These calculated values have been blurred a little, so none is exact

CdTe [F-43m], oxygen migration by the interstitial mechanism, zinc-blende, charge 0 by approximate r2SCAN => migration barrier (in all three dimensions) 0.45 eV
silicon, Bi at a site normally held by Si as a nearest neighbour of a single Bi atom replacing Si by approximate HSE06 => binding energy (positive if they attract) (Bi_Si(+1) + Bi_Si(+1) → Bi_Si–Bi_Si(+2)) -1 eV
bixbyite Y2O3, empty Y lattice site next to N substituting for O by approximate HSE06 => +1/0 ionization level above the VBM 2.46 eV
Al2O3 [R-3c], nitrogen hopping via vacancies, corundum, on O's site, paired with a vacancy of O, charge +1 by approximate r2SCAN => kinetic barrier to long-range diffusion (in all three dimensions) 2.77 eV